Learned estimates of DFT results:

| Crystal | Functional | Remark | Conduction band discontinuity ΔE_c (positive if higher in Sr0.5Pb0.5Sn0.75Ge0.25O3) [eV] |
|---|---|---|---|
| Ag0.5Na0.5TaO3/Sr0.5Pb0.5Sn0.75Ge0.25O3 on LSAT(001) | an ML model of a dielectric-dependent hybrid + SOC | this method failed a lab check | -0.27 |